| crystal | symmetry | case | functional | remark | ionisation energy [eV] |
|---|---|---|---|---|---|
| Ba2MgSb2 | Cmc21 | (100) surface, from the bulk band edges | ML-r2SCAN+rVV10 | - | 3.9 |
| rhombohedral GdGe26PSi26 | No. 160 | (0001) slab, from the bulk band edges | ML-HSE06 | - | 4.9 |
| triclinic FeSe3Sn2 | No. 2 | (100) slab, from the bulk band edges | ML-r2SCAN+rVV10 | - | 4.7 |
| triclinic lutetium vanadium oxide (Lu2V2O7) | No. 2 | (010) slab, from the bulk band edges | ML-r²SCAN | - | 4.2 |
| CsMnO2 | P-1 | (010) surface, from the bulk band edges | ML-r2SCAN+U | - | 2.6 |
| Sr3Ho(BO3)3 | R-3 | (10-11) surface, from the bulk band edges | ML-r²SCAN | 4f levels left out | 6.3 |
| tetragonal Mg4OP2 | No. 139 | (301) slab, from the bulk band edges | ML-HSE06 | - | 4.1 |
| NaCuNiF6 | P-31c | (0001) surface, from the bulk band edges | ML-HSE06 | - | 9.3 |
| cubic ScAs (scandium monoarsenide) | No. 216 | (110) slab, from the bulk band edges | ML-HSE06 | - | 5.5 |
| triclinic bismuth copper molybdenum oxide (BiCuMo2O8) | No. 2 | (001) slab, from the bulk band edges | ML-HSE06 | - | 6.1 |
| RbKUS4 | Cmcm | (011) surface, from the bulk band edges | ML-HSE06 | - | 5.5 |
| tetragonal In2O5Si | No. 141 | (112) slab, from the bulk band edges | ML-HSE06 | - | 8.5 |